Rough figures, taken from calculations and perturbed at random

baddeleyite-type HfO2, complex of a single Al atom replacing Hf and the V_O defect at nearest-neighbour separation
functional: approximate HSE06
charge transition level (0/-1) below the conduction band minimum: 0.21 eV

wurtzite AlN, B substituting for Al paired with Si at an Al site
functional: approximate HSE06
(+2/+1) level measured from the valence band maximum: 0.77 eV

β-Ga2O3, nearest-neighbor pair of Sn in place of one Ga atom and substitutional S on the O sublattice
functional: approximate HSE06
association energy for S_O(+2) + Sn_Ga(+1) → S_O–Sn_Ga(+3): -1.03 eV

α-Al2O3 [R-3c], C on O's site next to interstitial Cu
functional: approximate HSE06
remark: a level of C_O–Cu_i may be missing
binding energy of the pair in charge state +1: 1.42 eV

cubic Y2O3, complex of substitutional Ge on the Y sublattice and N at an O site
functional: approximate HSE06
remark: Ge_Y–N_O(+5) may not be converged
ε(+5/+4) above the valence band maximum: 0.24 eV

Hf0.5Zr0.5O2 in hafnia's polar orthorhombic form, with Hf and Zr in alternate (001) planes, carbon on the oxygen site paired with carbon on the oxygen site
functional: approximate HSE06
remark: a level of C_O–C_O may be missing
association energy for C_O(+2) + C_O(+2) → C_O–C_O(+4): 4.4 eV

SiC [P63mc], interstitial Fe atom carrying total charge +2, 4H
functional: approximate r2SCAN
remark: At the highest saddle the closed shell isn't the lowest electronic state; If the spin changes on the way, to 4 unpaired electrons, the barrier in r2SCAN could be as low as 2.48 eV; If the spin changes on the way, to 4 unpaired electrons, the barrier in HSE06 could be as low as 2.27 eV; If the spin changes on the way, to 2 unpaired electrons, the barrier in r2SCAN in the smaller cell could be as low as 2.63 eV
long-range migration barrier (within the (0 0 1) plane): 2.84 eV